Calculated results with some random noise added

Si on Al's site next to a vacancy of N in wurtzite AlN was studied in approximate HSE06, where its E(+2/+1) − E_VBM equals 3.16 eV.